Surrogate-model predictions

AlAs, O in interstitial configuration in the 0 charge state, zinc-blende by estimated r2SCAN → rate-limiting migration barrier 2.14 eV